Surrogate-model predictions

formula, method, remark, ideal work of separation [J m⁻²]
tetragonal Zr3Te(110) on top of WC-type ZrTe(10-10), ML-predicted r2SCAN+rVV10, -, 2.19
rhombohedral HgIn(10-14) on top of tetragonal CuGaSe2(101), ML-predicted r2SCAN+rVV10, this method failed a lab check: work of separation, 0.94
I4/m Ti5Se4(100) on Pm-3m PaIr3(110), ML-predicted r2SCAN+rVV10, -, 2.65
Pt(001) on PtSi(011) (MnP type), ML-predicted r2SCAN+rVV10, "this method has passed no lab check, and failed one on pairs that react", 4.04
rhombohedral RbLaS2(0001) on top of tetragonal KInTe2(100), ML-predicted r2SCAN+rVV10, -, 0.21
CaCu5-type YCo5(11-21) on top of β′-NbRu(101), ML-predicted r2SCAN+rVV10, -, 4.38
Pmn21 Te2SO7(110) on Fm-3m Rb2S(111), ML-predicted r2SCAN+rVV10, -, 0.45
TiAl(101) on PtSi(210) (MnP structure), ML-predicted r2SCAN+rVV10, "this method has passed no lab check, and failed one on pairs that react", 3.1
I4/mmm NbPd3(001) on R-3m RbLaO2(10-14), ML-predicted r2SCAN+rVV10, this method failed a lab check: work of separation, 1.8
Immm Nb3B4(101) on Pm-3n V3Si(110), ML-predicted r2SCAN+rVV10, -, 5.48
bcc W(110) on top of orthorhombic MoO3(100), ML-predicted r2SCAN+rVV10, this method failed a lab check: work of separation, 2.22
cubic ZnSe(111)B on top of cubic Li2Te(111), ML-predicted r2SCAN+rVV10, -, 0.82